formula	symmetry	theory	average speed of sound [km/s]
Ti6Bi2N	P-3m1	ML-DFT (r2SCAN)	2.37